Neural-network predictions for real and hypothetical materials (not calculations).

Compound & Symmetry & Case & Theory & Remark & Result \\
\hline
Rh₅NbSc₆ & Cmmm & - & ML-r2SCAN & - & plasma energy ħω_p 3.55 eV \\
amorphous Si83Al17 oxynitride with 7% N & - & - & ML-r2SCAN with HSE06's shift & a learned potential made the glass; this method failed a lab check & predicted optical band gap (Tauc) 6.56 eV \\
film of Ru(0001) on VSi₂(0001) (C40 structure) & - & - & ML-r2SCAN+rVV10 & this method failed a lab check & work of separation 5.12 J/m² \\
TiN(100)/hexagonal GaN(10-10) stack, lattice match 3 & - & - & ML-r2SCAN+rVV10 with HSE06 band edges & this method failed a lab check & n-type barrier height 0.97 eV \\
Ni₃Sc₂P₄ & P-4m2 & - & ML-HSE06 & - & predicted band-gap energy 0.00 eV \\
a-HfSiO₄–Ge₃Mo interface & - & - & ML-r2SCAN & a learned potential made the glass; this method failed a lab check & effective work function (EWF) 4.46 eV \\
Sb₂Te₃ monolayer in contact with Cr(110) & - & - & ML-r2SCAN+rVV10 with HSE06 band edges & this method failed a lab check & n-type barrier height -0.23 eV \\
In₇ReB₈O₂₄ & P-1 & - & ML-r2SCAN+U & - & shear modulus 72 GPa \\
ZnTi₇Ca₂₂O₃₇ & P1 & - & ML-r2SCANh & without LO-TO splitting & ω_max(Γ) 720 1/cm \\
La₂SeI₂ & R-3m & (0001) facet & ML-r2SCAN+D4 & - & work function φ 3.87 eV \\
Pt₂CuSe₄ & P2/m & V_{Se} defect & ML-HSE06 & further charges may be stable & (−/0) defect level above the top of the valence band 0.50 eV \\
LaSi2 on N-terminated diamond(110) & - & - & ML-r2SCAN & - & γ_int 4.48 J/m² \\
CaYSn4Rh4 & Cmcm & - & ML-r2SCAN & - & predicted band-gap energy 0.00 eV \\
PtSc6Br10 & P-1 & - & ML-r2SCAN+rVV10 & - & formation energy per atom -1.78 eV/atom \\
CrV₂Si & Ama2 & (100) facet & an ML model of the study of adsorption in HSE06 (starting from r2SCAN's structures) & - & energy of adsorption of HCOO from the Heyd–Scuseria–Ernzerhof (HSE06) functional -3.27 eV \\
Ta₄Ti₂Ge₃C₃ & Pbam & - & ML-r2SCAN & - & plasma energy ħω_p 3.78 eV \\
In0.125Ga0.875As0.125Sb0.875/In0.125Al0.5625Ga0.3125As0.625P0.375 on InP(001) & - & - & ML-HSE06 + spin-orbit coupling & this method failed a lab check & conduction band offset (In₀.₁₂₅Al₀.₅₆₂₅Ga₀.₃₁₂₅As₀.₆₂₅P₀.₃₇₅ relative to In₀.₁₂₅Ga₀.₈₇₅As₀.₁₂₅Sb₀.₈₇₅) -0.05 eV \\
Pb5As3O9Cl & P63/m & temperature: 300 & ML-r2SCAN & - & Tr(κL)/3 of the isotopically pure material at 300 K (BTE, r2SCAN functional) 0.67 W/(m·K) \\
Fe₂Ta₂Ge₂B & C2/m & - & ML-r2SCAN & - & plasma energy ħω_p 2.35 eV \\
Cu₅Zn₂TiY₉Si₆ & Cmmm & - & ML-r2SCAN & - & plasma energy ħω_p 2.01 eV \\
fcc Sc & - & dilute-limit Ir incorporation & ML-r2SCAN & - & impurity solution energy relative to its pure element -1.87 eV \\
Zr₂Rh/Si(110) & - & - & ML-r2SCAN with HSE06 band edges & this method failed a lab check & n-type barrier height 0.38 eV \\
In₀.₁₈₇₅Al₀.₈₁₂₅As₀.₅P₀.₅/In₀.₁₈₇₅Al₀.₀₆₂₅Ga₀.₇₅As₀.₈₁₂₅P₀.₁₈₇₅ heterojunction on GaAs(001) & - & - & ML-HSE06 + spin-orbit coupling & this method failed a lab check & valence band offset (In₀.₁₈₇₅Al₀.₈₁₂₅As₀.₅P₀.₅ relative to In₀.₁₈₇₅Al₀.₀₆₂₅Ga₀.₇₅As₀.₈₁₂₅P₀.₁₈₇₅) -0.60 eV \\
non-crystalline In₀.₄₉S₀.₃Ge₀.₂₁ & - & - & ML-r2SCAN+rVV10 & a learned potential made the glass & Young modulus 46.9 GPa \\